{"compound": "monoclinic Ba2Al2Se5", "space_group": "P2_1/c, monoclinic", "system": "Pr_Ba", "method": "ML-r²SCAN with HSE06 band edges", "remark": "further charges may be stable; 4f levels left out", "transition level ε(0/−) measured from the VBM [eV]": 3.00}
{"compound": "rhombohedral ordered In0.5Al0.5N", "space_group": "R3m, rhombohedral", "system": "V_N", "method": "ML-hybrid DFT (HSE06)", "remark": "further charges may be stable", "transition level ε(0/−) measured from the VBM [eV]": 2.31}
{"compound": "cubic AlAs (aluminum arsenide)", "space_group": "F-43m, cubic", "system": "Ag_Al", "method": "ML-hybrid DFT (HSE06)", "remark": "further charges may be stable", "transition level ε(0/−) measured from the VBM [eV]": 0.56}
{"compound": "monoclinic ordered CuAlTe0.5Se1.5", "space_group": "C2, monoclinic", "system": "Mn_Al", "method": "ML-DD-RSH-CAM", "remark": "further charges may be stable", "transition level ε(0/−) measured from the VBM [eV]": 0.34}
{"compound": "rhombohedral ZnGeO3 (zinc metagermanate)", "space_group": "R3c, rhombohedral", "system": "Al_Ge", "method": "ML-r²SCAN with HSE06 band edges", "remark": "further charges may be stable", "transition level ε(0/−) measured from the VBM [eV]": 0.79}
{"compound": "MgCdZn2Se4", "space_group": "I-42m", "system": "Cu on Mg's site", "method": "ML-r²SCAN+rVV10 with HSE06 band edges", "remark": "further charges may be stable", "transition level ε(0/−) measured from the VBM [eV]": 1.22}
{"compound": "NH4PbBr3", "space_group": "Pnma", "system": "interstitial N", "method": "ML-hybrid DFT (HSE06)", "remark": "further charges may be stable", "transition level ε(0/−) measured from the VBM [eV]": 1.30}
{"compound": "cubic ZnZrF6 (zinc hexafluorozirconate)", "space_group": "Fm-3m, cubic", "system": "V_F", "method": "ML-r²SCAN with HSE06 band edges", "remark": "further charges may be stable", "transition level ε(0/−) measured from the VBM [eV]": 6.94}
{"compound": "tetragonal AgGa2AsSe2", "space_group": "I-4m2, tetragonal", "system": "Cr_Ga", "method": "ML-hybrid DFT (HSE06)", "remark": "further charges may be stable", "transition level ε(0/−) measured from the VBM [eV]": 0.56}
{"compound": "tetragonal Ag2BGaS4", "space_group": "I-4, tetragonal", "system": "Mg_Ga", "method": "ML-r²SCAN with HSE06 band edges", "remark": "further charges may be stable", "transition level ε(0/−) measured from the VBM [eV]": 0.15}
{"compound": "Ba2GaNbO6", "space_group": "Fm-3m", "system": "Na on Ba's site", "method": "ML-r²SCAN with HSE06 band edges", "remark": "further charges may be stable", "transition level ε(0/−) measured from the VBM [eV]": 0.54}
{"compound": "cubic ScPdSb", "space_group": "F-43m, cubic", "system": "Sn_Sb", "method": "ML-r²SCAN with HSE06 band edges", "remark": "further charges may be stable", "transition level ε(0/−) measured from the VBM [eV]": 0.02}
{"compound": "CsNb4Br11", "space_group": "Pmma", "system": "O on Br's site", "method": "ML-r²SCAN+rVV10 with HSE06 band edges", "remark": "further charges may be stable", "transition level ε(0/−) measured from the VBM [eV]": 0.99}
{"compound": "monoclinic Cs2MgNp2S6", "space_group": "C2/m, monoclinic", "system": "Np_S", "method": "ML-hybrid DFT (HSE06)", "remark": "further charges may be stable", "transition level ε(0/−) measured from the VBM [eV]": 2.12}
{"compound": "orthorhombic ScOCl (scandium oxychloride)", "space_group": "Pmmn, orthorhombic", "system": "Mg_Sc", "method": "ML-hybrid DFT (HSE06)", "remark": "further charges may be stable", "transition level ε(0/−) measured from the VBM [eV]": 0.66}
{"compound": "AlAsO4", "space_group": "P3121", "system": "N on O's site", "method": "ML-hybrid DFT (HSE06)", "remark": "further charges may be stable", "transition level ε(0/−) measured from the VBM [eV]": 3.66}
{"compound": "orthorhombic Ba2Ga6O11", "space_group": "Pnnm, orthorhombic", "system": "K_Ba", "method": "ML-hybrid DFT (HSE06)", "remark": "further charges may be stable", "transition level ε(0/−) measured from the VBM [eV]": 0.67}
{"compound": "Ta3SBr7", "space_group": "P3m1", "system": "interstitial H", "method": "ML-r²SCAN+rVV10 with HSE06 band edges", "remark": "further charges may be stable", "transition level ε(0/−) measured from the VBM [eV]": 1.32}
{"compound": "Ag2SiSe2S", "space_group": "Cmc21", "system": "N on Se's site", "method": "ML-hybrid DFT (HSE06)", "remark": "further charges may be stable", "transition level ε(0/−) measured from the VBM [eV]": 0.25}
{"compound": "Li2NdCuOSeS", "space_group": "Pmmn", "system": "Se vacancy", "method": "ML-r²SCAN+rVV10 with HSE06 band edges", "remark": "further charges may be stable; 4f levels left out", "transition level ε(0/−) measured from the VBM [eV]": 2.45}
{"compound": "orthorhombic LaBiO3", "space_group": "Pnma, orthorhombic", "system": "Cr_La", "method": "ML-r²SCAN with HSE06 band edges", "remark": "further charges may be stable", "transition level ε(0/−) measured from the VBM [eV]": 2.35}
{"compound": "double perovskite lanthanum zinc titanate", "system": "V_O", "method": "ML-hybrid DFT (HSE06)", "remark": "further charges may be stable", "transition level ε(0/−) measured from the VBM [eV]": 4.06}
{"compound": "Ca2OSe", "space_group": "Cmcm", "system": "Ca vacancy", "method": "ML-hybrid DFT (HSE06)", "remark": "further charges may be stable", "transition level ε(0/−) measured from the VBM [eV]": 0.51}
{"compound": "SiS2", "space_group": "P21/c", "system": "N on S's site", "method": "ML-DD-RSH-CAM", "remark": "further charges may be stable", "transition level ε(0/−) measured from the VBM [eV]": 1.79}